All results below come from a machine-learned surrogate that estimates what the named method would give; none is a calculation or measurement. Some random noise has been added.

As for a Cd substitutional on B neighboring a Ti substitutional on B in zinc-blende BN, the Eb for neutral pair from neutral constituents (positive = bound) with ML-estimated HSE06 comes out at 4.0 eV.
We consider a pair made of a Cl interstitial and a Pt interstitial in cubic ZnS, for which the ML-estimated HSE06 binding energy of the complex for neutral defects (energy released on pairing) is 3.0 eV.
With ML-estimated HSE06, the pairing energy for neutral defects (energy released on pairing) for Mg on Zn's site next to interstitial Au in ZnTe (F-43m) is about 0.70 eV.
What does ML-estimated HSE06 give for the binding energy E_b (positive = bound) for neutral pair from neutral constituents of Re on Sc's site next to Ta on Sc's site in cubic Sc2O3 (Ia-3)? 0.2 eV.
The binding energy Eb (energy cost of separating the pair) for neutral pair from neutral constituents that ML-estimated HSE06 assigns to the Br_O–C_i center in C-type Sc2O3 is 2.3 eV.
For the Ag_i-Co_i complex in zincblende GaP (F-43m), the binding energy (positive if they attract) (between neutral defects) at the ML-estimated HSE06 level of theory is 0.8 eV.
Method: ML-estimated HSE06; property: pair binding energy for neutral defects (positive means attraction); structure: the Cl_i–P_Sb complex in GaSb; value: about 0.4 eV.
